ML estimates.

ML-r2SCAN+rVV10 predicts that Ba(110) on LaGaO3(010) (orthorhombic perovskite structure) (remark: this method failed a lab check) has a reversible work per unit area to separate the interface into two free surfaces of 2.59 J m-2.

ML-DFT-r2SCAN gives K2Ti2O5 (space group C2/m) a hole mass of 4.3 m_0.

ML-r2SCAN+rVV10 predicts that CoAl(110) in contact with ThO$_{2}$(111) (remark: this method failed a lab check) has a reversible work per unit area to separate the interface into two free surfaces of 1.12 J m-2.

ML-r2SCAN with HSE06 band edges gives F replacing O in tetragonal La$_{2}$Ag$_{2}$O$_{2}$TeSe (space group P4mm) (remark: further charges may be stable) a transition level ε(0/+1) measured from the VBM of 2.04 eV.